Crystal & Symmetry & Theory & Maximum on-site magnetic moment [μ_B] \\
\hline
rhombohedral La$_2$Ni$_{16}$Al & R3m, No. 160 & ML-DFT (r2SCAN) & 0.6 \\
orthorhombic Ni$_3$Zn & Pmmm, No. 47 & ML-DFT (r2SCAN) & 0.6 \\
monoclinic FeGa(AsO$_4$)$_2$ & C2/m, No. 12 & ML-r²SCAN+U & 4 \\
monoclinic La$_6$Y$_3$In$_2$Ag$_2$Ru$_2$ & Pc, No. 7 & ML-DFT (r2SCAN) & 0.09 \\